# Approximate values from a learned model for real and hypothetical materials

ML-r2SCAN predicts that LiMg2AlS4 (I-42m) has an electron mass (along c) of 0.42 m_e. ML-r2SCAN predicts that Ca₂BiTaO₆ (P4mm, No. 99) has an electron mass (along c) of 1.42 m_e. ML-r2SCAN gives Li2VNbO6 (R3) an electron mass (along c) of 4.3 m_e. ML-r2SCAN+U predicts that CoLaO₃ (P6₃/mmc, No. 194) has an electron mass (along c) of 1.82 m_e. ML-r2SCAN predicts that BaScO₂F (P4/mmm, No. 123) has an electron mass (along c) of 1.16 m_e. ML-r2SCAN+rVV10 gives SrGa₂Se₂S₂ (I4₁22, No. 98) an electron mass (along c) of 0.254 m_e. ML-r2SCAN+rVV10 predicts that YAlSeS₂ (Pnma, No. 62) has an electron mass (along c) of 1.28 m_e. ML-r2SCAN+rVV10 gives ZnGaAlTe₄ (I4̄, No. 82) an electron mass (along c) of 0.45 m_e. ML-r2SCAN predicts that Cs₃Ca₂F₇ (I4/mmm, No. 139) has an electron mass (along c) of 0.56 m_e. ML-r2SCAN gives Sr3GeSb2O10 (P-31m) an electron mass (along c) of 0.33 m_e. ML-r2SCAN gives Li₂SiSeS₂ (Cmc2₁, No. 36) an electron mass (along c) of 0.81 m_e. ML-r2SCAN+rVV10 predicts that Sr₂BiScTe₅ (Cmc2₁, No. 36) has an electron mass (along c) of 0.98 m_e. ML-r2SCAN+rVV10 gives CsRuI3 (Pnma) an electron mass (along c) of 2.9 m_e. ML-r2SCAN+rVV10 predicts that HoPO₂F₂ (Cmcm, No. 63) has an electron mass (along c) of 1.55 m_e. ML-r2SCAN+rVV10 predicts that Rb₂₄Cd₇HgBr₅Cl₃₅ (P2₁/c, No. 14) has an electron mass (along c) of 0.81 m_e. ML-r2SCAN gives Pb₃Hf₂TiO₉ (Cm, No. 8) an electron mass (along c) of 1.34 m_e.